Estimates from a network trained on simulations for known or invented materials

Crystal & Space group & System & Method & Remark & Result \\
\hline
CO$_{10}$PTeV & #61 & - & ML-r²SCANh & - & high-frequency dielectric constant 3.5 \\
HfN(100)–monolayer SnS interface & - & - & ML-r²SCAN+rVV10 with HSE06 band edges & this method failed a lab check & electron Schottky barrier 0.5 eV \\
AlCrGa$_2$Pt$_4$ & #123 & - & ML-r²SCAN & - & bulk elastic modulus 198 GPa \\
(10-11) N$_8$Sc$_3$Ti$_4$W surface & #166 & - & ML-r²SCAN & - & work function Φ 3.1 eV \\
Bi impurity in Ru at T = 400 K & - & - & ML-r²SCAN & - & free energy of solute segregation to grain boundaries -1.1 eV \\
amorphous silicon yttrium oxynitride (Y/(Si+Y) = 0.09, N/(N+O) = 0.1) & - & - & ML-r²SCAN & a learned potential made the glass & form. energy -2.8 eV/atom \\
(10-12) As$_3$In$_3$Zr$_{10}$ surface & #189 & - & ML-r²SCAN & - & work function Φ 3.9 eV \\
film of CuAu(101) on CaO(110) & - & - & ML-r²SCAN+rVV10 with HSE06 band edges & - & electron Schottky barrier 2.5 eV \\
KNbO3/Ba0.5Sr0.5Sn0.75Ge0.25O3 on AgNbO3(001) & - & - & an ML model of a dielectric-dependent hybrid+SOC & this method failed a lab check & valence-band offset (first layer minus the second layer) 0.3 eV \\
Ag$_2$Sr$_2$Te$_6$U & #12 & - & ML-r²SCAN+rVV10 & - & m$_e$* 10 m0 \\
Re$_2$P/F-terminated diamond(111) stack & - & - & ML-r²SCAN with HSE06 band edges & this method failed a lab check & electron Schottky barrier 1.2 eV \\
Zr2Fe2C3 & C2/m & Fe and Zr on each other's sites, charge: 0 & ML-r²SCAN & - & energy cost of swapping two nearby atoms 3.3 eV \\